compound  space group  theory  ⟨ε2^inter⟩ (800–2500 nm)
AgRhTi  Pnma  ML-r2SCAN meta-GGA  36.5
Ba2Se  P4/nmm  ML-r2SCAN+rVV10  12.3